Estimates, from a fitted model

Columns: ML-estimated band gap [eV]; ML-estimated Debye temperature [K]; ML-estimated Young's modulus [GPa]; ML-estimated melting temperature [kelvin]
Cs2La6Ti7TeO27, 3.49 430 162 1805
Cmcm TlScMnTe3, 0.73 166 45.6 1233
Mo2I2S, 1.39 158 35.6 1021
Ca2ScNb0.95Os0.05O6, 2.89 577 214 2451
La6BaSn2S14, 2.26 275 74 1647
Pr3NbO7, 3.65 415 169 2257
Zn0.6Cd0.4Se, 2.18 227 60 1471
Li2FeSmO4, 2.19 492 159 1606